Estimated by a model fitted to DFT

formula  functional  remark  work of separation W_sep [J m-2]
Fm-3m Pb(100) on Fm-3m NiSi2(111)  ML-r2SCAN+rVV10  -  1.3
face-centered cubic Al(111) deposited on cubic MgSe(100)  ML-r2SCAN+rVV10  this method failed a lab check: work of separation  0.4
orthorhombic V3B4(110) deposited on monoclinic HfSe3(001)  ML-r2SCAN+rVV10  this method failed a lab check: work of separation  1.1
tetragonal HfH2(101) deposited on cubic NaCl(100)  ML-r2SCAN+rVV10  this method failed a lab check: work of separation  0.3
R-3m B6O(10-11) on R-3m RbTbSe2(10-14)  ML-r2SCAN+rVV10  -  1.3
cubic Xe(110) deposited on cubic ScNiBi(110)  ML-r2SCAN+rVV10  -  0.3
tetragonal TiAl3(112) deposited on hexagonal LiPd(10-10)  ML-r2SCAN+rVV10  -  3.4
cubic YSb(100) deposited on hexagonal CdS(11-20)  ML-r2SCAN+rVV10  this method failed a lab check: work of separation  0.6
hexagonal TaS2(0001) deposited on hexagonal ScB2(11-20)  ML-r2SCAN+rVV10  -  1.7
trigonal PtSe2(0001) deposited on cubic TaC(100)  ML-r2SCAN+rVV10  -  1.1
rhombohedral Ba2PCl(10-14) deposited on cotunnite-type BaH2(011)  ML-r2SCAN+rVV10  -  0.6
Li(110) on ThO2(111) (fluorite structure)  ML-r2SCAN+rVV10  this method failed a lab check: a work of adhesion's change between two substrates  0.7